Estimates for ideal, clean interfaces

Im-3m Nb(110) on Fm-3m PbTe(110) by ML-r2SCAN+rVV10 (remark: this method failed a lab check: work of separation) -> work of separation per unit area 1.87 J/m²
hexagonal pentatitanium trisilicide (0001) on top of rhombohedral Bi4Se3(0001) by ML-r2SCAN+rVV10 -> work of separation per unit area 2.62 J/m²
P6/mmm YCu5(10-10) on I4/mmm TaNi2(001) by ML-r2SCAN+rVV10 -> work of separation per unit area 3.83 J/m²
β-Ba2TiO4(001) on top of cubic sodium chloride (100) by ML-r2SCAN+rVV10 -> work of separation per unit area 0.56 J/m²
cubic scandium monoselenide (100) on top of orthorhombic platinum monogermanide (001) by ML-r2SCAN+rVV10 -> work of separation per unit area 1.63 J/m²
bcc lithium(110) on top of cubic rubidium hexachlorotellurate (100) by ML-r2SCAN+rVV10 (remark: this method failed a lab check: work of separation) -> work of separation per unit area 1.24 J/m²
Na(110) on Mo2N(100) (anti-anatase structure) by ML-r2SCAN+rVV10 (remark: this method has passed no lab check, and failed one on pairs that react) -> interface separation energy 1.15 J/m²
tetragonal TaMoN(001) on top of cubic rubidium hexachlorotellurate (100) by ML-r2SCAN+rVV10 (remark: this method failed a lab check: work of separation) -> work of separation per unit area 0.48 J/m²